Compound; Symmetry; Theory; C13 [GPa]
SrLa5Y2Bi12; P4/mmm; ML-r²SCAN+rVV10; 35